Estimates from a network trained on simulations for possibly hypothetical materials (not simulated directly)

Task: estimate the ML-r²SCAN result for Rh₃NiSi₂ (#6).
Answer: universal anisotropy index 0.89

Task: estimate the ML-r²SCAN result for Ca₂Co₃O₅(OH)₃ (#64).
Answer: vibrational free energy (1000 K) -133 meV/atom

Q: What does ML-r²SCAN+U shifted to the HSE06 gap give for Bi₂ZnCrO₆ (#8)?
A: The efficiency of an ideal solar cell 0.5 μm thick by direct absorption is 10.1 %.

Task: estimate the ML-r²SCAN result for BaAgScS₃ (#62).
Answer: formation energy with spin-orbit coupling -1.77 eV/atom